| Crystal | Space group | Functional | Result |
|---|---|---|---|
| orthorhombic Sr<sub>2</sub>Cr<sub>4</sub>GeSe<sub>6</sub>S<sub>4</sub> | Pca2<sub>1</sub> | ML-r²SCAN+rVV10 | m*<sub>DOS</sub>,h 3.79 m0 |
| Cs3RbAu2Sb2 | P-1 | ML-r²SCAN+rVV10 shifted to the HSE06 gap | predicted absorption edge offset above E<sub>g</sub> 0.284 eV |